Machine-learning estimates for materials that may not exist (not first-principles results)

MgNi5Ga4 (P4/mmm); ML-DFT-r2SCAN; free-carrier plasma frequency: 6.24 eV
Ac2Zr2O7 (Fd-3m), Nb on Zr's site; ML-DFT-HSE06 (remark: further charges may be stable); acceptor ionization energy (0/-): 4.67 eV
Zr6FeAl2/6H-SiC(0001); ML-DFT-r2SCAN; specific interfacial energy: 1.22 J/m^2
Li5InCl8 (Cmmm); ML-r²SCAN+U; average electron effective mass: 1.03 mₑ
SrZn2O3 (Cmc21); ML-r²SCANh; static relative permittivity: 9.6
AgCu5F12 (P-1); ML-DFT-HSE06; high-frequency relative permittivity: 2.75
Ti2Ni7B9Ru3C3 (P-3m1); ML-DFT-r2SCAN; free-carrier plasma frequency: 2.83 eV
amorphous Ta0.2As0.52Te0.28; ML-r²SCAN+rVV10 (remark: a learned potential made the glass); elastic modulus: 36.1 GPa
Mg3Te2Se (Cc), N replacing Te, defect formation energy minimized over growth conditions; ML-r²SCAN+rVV10 with HSE06 band edges (remark: further charges may be stable); formation energy ΔEf with the Fermi level at the center of the bandgap: 1.43 eV
Mg2Zn6CdHg3Te3Se9 (I-4m2), (100) surface; ML-r²SCAN+rVV10; surface energy: 0.46 J/m^2
amorphous NdScO3/Ge; ML-r²SCAN with hybrid band edges (remark: a learned potential made the glass; this method failed a lab check; 4f levels left out); conduction band offset (insulator relative to the semiconductor): 2.69 eV
Ti3ZnN (Imma), (121) surface; ML-DFT-r2SCAN; work function: 3.53 eV
NbPtSi (Pnma), (100) surface; ML-DFT-r2SCAN; work function: 3.50 eV
Fm-3m Au(111) on I41/amd ScVO4(100); ML-r²SCAN+rVV10 (remark: this method failed a lab check); ideal work of separation: 0.50 J/m^2
junction between MgSe and HgxCd1−xSe (x = 0.5) grown on ZnTe(110); ML-HSE06+SOC (remark: this method failed a lab check); band offset VBM(first layer) − VBM(second layer): -1.05 eV
Ag2CdSiTe2S2 (C2); ML-DFT-HSE06; estimated band gap: 1.59 eV
LaSi/H-terminated diamond(001); ML-r²SCAN with HSE06 band edges (remark: this method failed a lab check); barrier height ΦBn: 3.23 eV
Ti6GaSb (Amm2); ML-DFT-r2SCAN; shear modulus G: 54 GPa
P6_3mc GaN(11-20)/I4_1/a AgTcO4(001) heterostructure; ML-r²SCAN+rVV10 with HSE06 band edges; band offset VBM(film) − VBM(substrate): 0.89 eV
Sr3Ga4Si3B2N12 (Pc); ML-DFT-r2SCAN; average electron effective mass: 0.41 mₑ
MgIn2ZrN4 (Pmn2_1), (210) surface; ML-DFT-r2SCAN; surface energy: 1.58 J/m^2
Cs5SmNb3ReN10 (P-1); ML-DD-RSH-CAM with spin-orbit coupling (remark: 4f levels left out); estimated band gap: 3.31 eV
La3Mg3Ir2Pd (P-62m); ML-DFT-r2SCAN; shear modulus G: 27.4 GPa
Ta3Re on amorphous SiO2; ML-DFT-r2SCAN (remark: a learned potential made the glass; this method failed a lab check); WF_eff: 4.01 eV
junction between AlSb and InxAl1−xP (x = 0.75) grown on Ge(001); ML-HSE06+SOC (remark: this method failed a lab check); band offset VBM(first layer) − VBM(second layer): 1.21 eV
Sc4CoRh3 (Pmmm); ML-r²SCAN+rVV10; shear modulus G: 67 GPa
WNiRhIr (I-4m2); ML-DFT-r2SCAN; free-carrier plasma frequency: 5.18 eV
Ca2MgF6 (P2_1/c); ML-r²SCAN+U (remark: without LO-TO splitting); highest-frequency Γ mode without LO–TO splitting: 523 cm⁻¹
In(101) on ZrSi(111) (FeB structure); ML-r²SCAN+rVV10 (remark: this method failed a lab check); ideal work of separation: 1.68 J/m^2
Ta2V3Mo4 (C2/m), (131) surface; ML-RPBE; H adsorption energy (RPBE): -0.81 eV
Rh(001) on Sn-ended SrSnO3(010) (orthorhombic perovskite structure); ML-r²SCAN+rVV10 with HSE06 band edges; barrier height ΦBn: 1.30 eV
Mg2Hf4Zr (Cmmm); ML-DFT-r2SCAN; free-carrier plasma frequency: 3.31 eV